Surrogate-model predictions

{"formula": "chalcopyrite CuAlTe2(110)/rhombohedral Ca2PI(10-14) interface", "xc": "estimated r2SCAN+rVV10", "work of separation [J m-2]": 0.7}
{"formula": "Cmcm YGe(010) on Pnma Ni3B(010)", "xc": "estimated r2SCAN+rVV10", "work of separation [J m-2]": 4}
{"formula": "rhombohedral Ni3S2(10-11)/WC-type MoP(10-11) interface", "xc": "estimated r2SCAN+rVV10", "work of separation [J m-2]": 2.3}
{"formula": "Pm-3m ScPt(110) on Fm-3m LaSe(100)", "xc": "estimated r2SCAN+rVV10", "work of separation [J m-2]": 1.3}
{"formula": "pyrite-type PdSb2(100)/tetragonal BaNb4O6(001) interface", "xc": "estimated r2SCAN+rVV10", "work of separation [J m-2]": 0.8}
{"formula": "orthorhombic NdGaO3(001)/tetragonal Ga2Te5(101) interface", "xc": "estimated r2SCAN+rVV10", "work of separation [J m-2]": 1}
{"formula": "Fm-3m Au(111) on P63mc AlN(0001)A", "xc": "estimated r2SCAN+rVV10", "remark": "this method failed a lab check: work of separation", "work of separation [J m-2]": 1.7}
{"formula": "orthorhombic Ca2Ga2O5(010)/orthorhombic YAlO3(001) interface", "xc": "estimated r2SCAN+rVV10", "work of separation [J m-2]": 2.9}
{"formula": "cubic TiW(110) [bcc (110)]/CsCl-type TbZn(111) interface", "xc": "estimated r2SCAN+rVV10", "work of separation [J m-2]": 3.1}
{"formula": "tetragonal TaP(001)/tetragonal Cu2HgSiTe4(110) interface", "xc": "estimated r2SCAN+rVV10", "remark": "this method failed a lab check: work of separation", "work of separation [J m-2]": 2.5}
{"formula": "CuPd(110)/CoO-terminated PtCoO2(01−11) interface", "xc": "estimated r2SCAN+rVV10", "remark": "this method has passed no lab check, and failed one on pairs that react", "work of separation [J m-2]": 2.5}
{"formula": "orthorhombic ZrTe5(010)/orthorhombic KCuO2(010) interface", "xc": "estimated r2SCAN+rVV10", "remark": "this method failed a lab check: work of separation", "work of separation [J m-2]": 0.2}